# Predictions of a model fitted to DFT for materials that may not exist (not first-principles results)

Formula; Symmetry; Functional; Remark; Result
Co (0001) coating on BaO-terminated BaSnO₃ (001) (cubic perovskite structure); -; ML-r2SCAN+rVV10 with HSE06 band edges; -; n-SBH -0.41 eV
amorphous B79Sr21 oxynitride with 12% N; -; ML-r2SCAN; a learned potential made the glass; total dielectric constant (electronic + ionic) 6.54
CaCdHf2O6; R3; ML-r2SCAN; -; electronic part of the relative permittivity at the r²SCAN level 4.10
Y₄Au₇Si₆; Im3̄m; ML-r2SCAN; -; predicted Eg 0.00 eV
Zr3Ge5O16; Cmmm; ML-r2SCAN; -; electronic part of the relative permittivity at the r²SCAN level 4.41
Rb₃Y(BO₃)₂; Pnnm; ML-r2SCAN+rVV10; -; average electron effective mass 0.55 m_0
Ba₈Ce₃Ti₇O₂₈; C2/m; ML-HSE06; -; predicted Eg 3.47 eV
Ta₄Cd₃FeO₁₆; Pm3̄; ML-HSE06; -; high-frequency dielectric constant 5.71